# Learned estimates of DFT results for real and hypothetical materials (not calculations)

With ML-r²SCAN, we obtain for triclinic Be6Co4Cu2Pd3 (P1) a predicted band gap with spin-orbit coupling of 0.00 eV.